Surrogate-model predictions

At the surrogate HSE06 level, C on S's site next to Hf on Mo's site in bulk 2H-MoS2 (remark: shallow levels aren't counted) shows a (0/-1) level measured from the valence band maximum of 0.33 eV. At the ML-HSE06 level, a lithium atom occupying a gallium site next to interstitial fluorine in β-Ga2O3 (remark: shallow levels aren't counted) shows a ε(-1/-2) above the valence band maximum of 2.19 eV.